Estimates, from a fitted model

For each compound: ML-estimated longitudinal sound velocity [m/s]; ML-estimated bulk modulus [GPa]
Ni3O6Yb2 is 5902 163
K8Zn13.62Cu4.38Sb28 is 3400 36.7
ZnBiSeO is 3500 68
CSeTi2 is 7102 172
F2 is 2500 4.01
RuSbZr is 5138 148
Sb2Sc3 (space group Pnma) is 4900 77
Hf2TiN2 is 6007 217
TiCoBi is 4600 128
CNNb2 is 8000 310
Ga0.19Cu2Ge0.81Se3 is 3700 52
Cs4Al2Ru7 is 3200 33.4
Zn0.1Ga0.9 is 3900 59
Cs0.05K0.95 (space group Im-3m) is 2300 3.15
Re0.9Co0.1 is 5333 368
CNSiTi3 is 9000 200